formula, symmetry, theory, remark, result
"Ba2SnO4(001) covered by Ni3Si(100), fit 2", -, ML-r2SCAN+rVV10, this method failed a lab check, interfacial work of separation 1.1 J m-2
Si0.56Ta0.32Ti0.12Ox glass, -, an ML model of a learned potential, -, specific mass 3.8 g/cm^3
V3Ir on GaN(000-1), -, ML-r2SCAN, -, interfacial energy 1.5 J m-2
Cl6CoSn, R-3, ML-r2SCAN+U, -, modulus of rigidity (G) 12 GPa